# Machine-learning estimates for known or invented materials (not calculations)

According to ML-r2SCAN with HSE06 band edges, H_{i} in LaYO3 (space group No. 62) (in the growth that favours it most) (remark: further charges may be stable) has a formation energy ΔEf with the Fermi level at the center of the bandgap of 1.2 eV.

According to an ML model of the study of a defect (r2SCAN, against HSE06's band edges), Li_{i} in Ca4Ta2O9 (space group No. 165) (remark: further charges may be stable) has a defect formation enthalpy at mid-gap EF under the growth conditions most favourable to the defect of -0.5 eV.

According to ML-r2SCAN with HSE06 band edges, a vanadium atom occupying a magnesium lattice site in Li2MgBr4 (space group No. 65) (in the growth that favours it most) (remark: further charges may be stable) has a formation energy ΔEf with the Fermi level at the center of the bandgap of 0.4 eV.

At the ML-r2SCAN with HSE06 band edges level, H_{i} in Al2S3 (space group No. 167) (in the growth that favours it most) (remark: further charges may be stable) shows a formation energy ΔEf with the Fermi level at the center of the bandgap of 1.8 eV.

According to ML-r2SCAN with HSE06 band edges, Cu_{i} in La5CuS8 (space group No. 82) (in the growth that favours it most) (remark: further charges may be stable) has a formation energy ΔEf with the Fermi level at the center of the bandgap of 0.8 eV.

At the ML model of the study of a defect (r2SCAN+rVV10, against HSE06's band edges) level, interstitial Cl in K3Rb6Na3Bi3Sb (space group P21) (remark: further charges may be stable) shows a defect formation enthalpy at mid-gap EF under the growth conditions most favourable to the defect of 0.9 eV.

According to an ML model of the study of a defect (r2SCAN+rVV10, against HSE06's band edges), B_{i} in Zr3Pt3Sb4 (space group No. 220) (remark: further charges may be stable) has a defect formation enthalpy at mid-gap EF under the growth conditions most favourable to the defect of 3.3 eV.

According to ML-r2SCAN with HSE06 band edges, Vac_{B} in Ag2AlBSe4 (space group No. 86) (in the growth that favours it most) (remark: further charges may be stable) has a formation energy ΔEf with the Fermi level at the center of the bandgap of 0.7 eV.

At the ML-r2SCAN+rVV10 with HSE06 band edges level, Ir on Ta's site in Ag3TaS4 (space group P-43m) (in the growth that favours it most) (remark: further charges may be stable) shows a formation energy ΔEf with the Fermi level at the center of the bandgap of 2.4 eV.

According to an ML model of the study of a defect (r2SCAN, against HSE06's band edges), Te_{Sb} in SbNSe (space group No. 14) (remark: further charges may be stable) has a defect formation enthalpy at mid-gap EF under the growth conditions most favourable to the defect of 0.9 eV.

According to ML-r2SCAN with HSE06 band edges, Dy_{Lu} in LuAl7O12 (space group No. 148) (in the growth that favours it most) (remark: further charges may be stable) has a formation energy ΔEf with the Fermi level at the center of the bandgap of 0.5 eV.

According to ML-r2SCAN with HSE06 band edges, Vac_{O} in BaSeO3 (space group No. 11) (in the growth that favours it most) (remark: further charges may be stable) has a formation energy ΔEf with the Fermi level at the center of the bandgap of 1.0 eV.

According to an ML model of the study of a defect (r2SCAN, against HSE06's band edges), H_{i} in Ca2SnTe3 (space group No. 164) (remark: further charges may be stable) has a defect formation enthalpy at mid-gap EF under the growth conditions most favourable to the defect of 1.6 eV.

According to ML-r2SCAN+rVV10 with HSE06 band edges, Br_{Se} in ScSbSe3 (space group No. 160) (in the growth that favours it most) (remark: further charges may be stable) has a formation energy ΔEf with the Fermi level at the center of the bandgap of 0.8 eV.

According to ML-r2SCAN with HSE06 band edges, La_{Sr} in SrSc2(SeO3)4 (space group No. 2) (in the growth that favours it most) (remark: further charges may be stable) has a formation energy ΔEf with the Fermi level at the center of the bandgap of 0.9 eV.

According to ML-r2SCAN with HSE06 band edges, Vac_{Dy} in TbDyAg2S4 (space group No. 35) (in the growth that favours it most) (remark: further charges may be stable) has a formation energy ΔEf with the Fermi level at the center of the bandgap of 0.4 eV.